Machine-learning estimates, not calculations

We ran ML-HSE06 on an As–Zr defect pair (As<sub>O</sub>–Zr<sub>Hf</sub>) in monoclinic HfO<sub>2</sub> (P2<sub>1</sub>/c) (remark: shallow levels aren't counted) and found that its transition level (3+/5+) above E<sub>v</sub> is 1.69 eV.
When a Fe–Si defect pair (Fe<sub>Ga</sub>–Si<sub>N</sub>) in GaN is calculated with ML-predicted HSE06, the complex binding energy (Fe<sub>Ga</sub><sup>0</sup> + Si<sub>N</sub><sup>-</sup> → (Fe<sub>Ga</sub>–Si<sub>N</sub>)<sup>-</sup>, isolated defects minus complex) is 0.37 eV.
When an In–Ti defect pair (In<sub>C</sub>–Ti<sub>Si</sub>) in 4H-CSi (P6<sub>3</sub>mc) is calculated with surrogate HSE06, the complex binding energy (In<sub>C</sub><sup>0</sup> + Ti<sub>Si</sub><sup>0</sup> → (In<sub>C</sub>–Ti<sub>Si</sub>)<sup>0</sup>, isolated defects minus complex) is 0.77 eV.
When a Te–vacancy defect pair (Te<sub>As</sub>–V<sub>As</sub>) in cubic AsB is calculated with ML-estimated HSE06, the complex binding energy (neutral pair from neutral constituents, isolated defects minus complex) is 1.7 eV.